Predictions of a model fitted to DFT for known or invented materials (not calculations)

ML-r2SCAN+rVV10 run on LiCa2YBi2O9 [P21/c] finished: G = 60 GPa
ML-r2SCAN run on tetragonal Mg14CaO15 [I4/m] finished: compression modulus = 162 GPa
ML-r2SCAN with HSE06 band edges run on monoclinic zinc pyrophosphate (Zn2P2O7) [C2/m], Li substitutional on Zn (Li_Zn) (remark: further charges may be stable) finished: transition level ε(0/1−) measured from the VBM = 1.34 eV
ML-r2SCAN run on triclinic Sr4PdTh3O12 [P-1] finished: ε(0) = 21.9
ML-r2SCAN run on tetragonal RhPt9Cu2 [P4/mmm], (211) facet finished: surface energy σ = 1.89 J/m^2
ML-r2SCAN run on orthorhombic Ga4Si3O12 [Pnma], (011) facet finished: ionization potential = 8.08 eV
ML-r2SCAN+rVV10 run on monoclinic InRhBr6 [C2], (10-1) facet finished: ionization potential = 6.76 eV
ML-GW (G0W0@r2SCAN) run on orthorhombic Mg5ZnN4 [Pmmn] finished: estimated band-gap energy = 2.40 eV
ML-r2SCAN run on trigonal ScMg3Cu8 [P3m1] finished: Drude plasma frequency = 4.59 eV
ML-r2SCAN run on tetragonal Tb2Mg3Cu2 [P4/mmm] finished: compression modulus = 54 GPa
ML-r2SCAN+rVV10 run on trigonal NaAg3Bi8SbTe3 [P3m1] finished: compression modulus = 43.0 GPa
ML-HSE06 run on orthorhombic PtZrO4 [Cmmm] finished: estimated band-gap energy = 1.74 eV
ML-HSE06 + spin-orbit coupling run on GaP/GaAs0.5625P0.4375 on GaP(001) (remark: this method failed a lab check) finished: valence-band offset (first layer minus the second layer) = -0.44 eV
ML-HSE06 run on glassy Si-Sr-O-N (cation ratio Si:Sr = 84:16, N/(N+O) = 0.23) (remark: a learned potential made the glass) finished: estimated bandgap energy with band tails included = 4.49 eV
ML-r2SCAN+rVV10 run on amorphous Hf44Si28La28 oxide (remark: a learned potential made the glass) finished: energy of formation from the elements = -3.55 eV per atom
ML-r2SCAN+rVV10 run on monoclinic Fr2Li6Sn4TeS5 [C2] finished: ΔHf = -1.03 eV per atom
ML-r2SCAN+rVV10 with HSE06 band edges run on P-3m1 MgI2(0001) on C2/c GdNbO4(010) (remark: 4f levels left out) finished: valence-band offset (film minus the substrate) = 1.43 eV
ML-r2SCAN+rVV10 run on glassy Ge–Te–Se (19 at.% Ge, 20 at.% Te and 61 at.% Se) (remark: a learned potential made the glass) finished: density = 4.53 g/cc
ML-r2SCAN with HSE06 band edges run on cubic Sr6TiO8 [Fm-3m], Y substitutional on Ti (Y_Ti), in the growth that favours it most (remark: further charges may be stable) finished: midgap formation energy = -0.34 eV
ML-r2SCAN+rVV10 with HSE06 band edges run on rock-salt NiO(100)/cubic TiNiSn(110) interface finished: valence-band offset (film minus the substrate) = -1.62 eV
ML-r2SCAN with hybrid band edges run on a-Si0.6In0.4O1.8 deposited on Ge (remark: a learned potential made the glass; this method failed a lab check) finished: conduction-band offset (insulator minus the semiconductor) = 1.37 eV
ML-r2SCAN run on VCoSi on a 6H-SiC(000-1) substrate finished: interface energy = 2.68 J/m^2
ML-revTPSS run on tetragonal LaY2Si3 [I4/mmm] finished: ΔHf = -0.76 eV per atom
ML-r2SCAN run on monoclinic K3NaPt2O6 [C2/m] finished: conduction-band effective mass = 2.34 m_0
ML-r2SCAN+rVV10 run on Fm-3m TbN(100) on I4/mmm Ba2ZnN2(001) (remark: this method failed a lab check) finished: ideal work of separation (W_sep) = 0.94 J/m^2
ML-r2SCAN run on amorphous SiO2/HfO2 with an oxide layer of 75% Zr and 25% La (remark: a learned potential made the glass; this method failed a lab check; the HfO2 is largely crystalline) finished: Vt shift = -0.257 V
ML-rev-vdW-DF2 run on Hg(NH2)Br [Pmma] finished: estimated band-gap energy = 2.15 eV
ML-r2SCAN run on monoclinic Y3Ni7As4 [C2/m] finished: Drude plasma frequency = 2.38 eV
ML-r2SCAN run on TiCu on an In2AsP(110) substrate finished: interface energy = -0.45 J/m^2
ML-r2SCAN+rVV10 run on 1L-BiOCl supported on RhTe2 finished: work of separation without relaxation = 0.23 J/m^2
ML-r2SCAN run on K2Nd3CoRe2O12 [P-1] finished: effective mass (holes) = 6.6 m_0
an ML model of the study of a defect (r2SCAN, against HSE06's band edges) run on Sr2TiGeO6 [Fm-3m], interstitial P (remark: further charges may be stable) finished: defect formation energy E_f (EF at midgap, most favorable chemical potentials) = 4.64 eV